These calculated values have been blurred a little, so none is exact

According to approximate HSE06, As on N's site next to C on N's site in wurtzite GaN has a charge-conserving binding energy for As_N(+1) + C_N(0) → As_N–C_N(+1) of 1.22 eV. According to approximate HSE06, the nearest-neighbour pair of the Zr_Al substitutional defect and one H atom in an interstitial position in alpha-Al2O3 has a binding energy of the complex formed via Zr_Al(0) + H_i(-1) → Zr_Al–H_i(-1) of 1.54 eV. At the approximate HSE06 level, the B_Si-Co_i complex in silicon shows a binding energy (positive if they attract) (B_Si(-1) + Co_i(+1) → B_Si–Co_i(0)) of 0.54 eV. At the approximate HSE06 level, S on O's site next to Ta on Hf's site in monoclinic HfO2 [P21/c] (remark: a level of S_O–Ta_Hf may be missing) shows a defect-pair binding energy for S_O(+2) + Ta_Hf(+1) → S_O–Ta_Hf(+3) of -0.23 eV.